At ambient conditions the ML-estimated stiffness coefficient C33 of ZnC6 is 98 GPa.